Approximate values from a learned model for known or invented materials

[ML-DFT-r2SCAN] CuSiO3 [R-3], neutral vacant O site (VO), O-rich: E_f = 4.6 eV
[ML-r2SCAN+rVV10] BaNaAg2Sb2 [P-62m], neutral vacant Sb site (VSb), Sb-rich: E_f = 1.5 eV
[ML-DFT-r2SCAN] ScCa2Ge [Fm-3m], neutral vacant Ge site (VGe), Ge-rich: E_f = 3.0 eV
[ML-DFT-r2SCAN] LiSm2TaO6 [P21], neutral vacant O site (VO), O-rich: E_f = 6.6 eV
[ML-r2SCAN+rVV10] Tl2SeCl4 [I4/mmm], neutral Se vacancy, Se-rich: E_f = 1.0 eV
[ML-r2SCAN+U] ScB3O6 [C2], neutral vacant Sc site (VSc), Sc-rich: E_f = 15.0 eV
[ML-DFT-r2SCAN] Y7ScV8O32 [I-4], neutral vacant O site (Va_O), O-rich: E_f = 4.7 eV
[ML-DFT-HSE06] InGa2Ag3SnS8 [R3m], neutral vacant S site (VS), S-rich: E_f = 1.2 eV
[ML-DFT-r2SCAN] Sr2Al2BiBO8 [R3m], neutral Bi vacancy, Bi-rich: E_f = 6.5 eV
[ML-r2SCAN+rVV10] Cs4NaCe3Se8 [R-3m], neutral vacant Cs site (VCs), Cs-rich: E_f = 3.0 eV
[ML-r2SCAN+rVV10] Ge4As3 [R-3m], neutral vacant As site (VAs), As-rich: E_f = 1.4 eV
[ML-DFT-r2SCAN] RaTiO3 [C2/m], neutral vacant O site (VO), O-rich: E_f = 5.8 eV
[ML-DFT-r2SCAN] LiHf2S4 [Fd-3m], neutral Li vacancy, Li-rich: E_f = 1.9 eV
[ML-DFT-PBEsol] LiLaMg2 [F-43m], neutral vacant Li site (VLi), Li-rich: E_f = 0.7 eV
[ML-DFT-r2SCAN] La2Nb5O9 [P4/mmm], neutral vacant La site (VLa), La-rich: E_f = 3.8 eV
[ML-DFT-r2SCAN] CdLaHfIrO6 [Pc], neutral vacant O site (VO), O-rich: E_f = 4.2 eV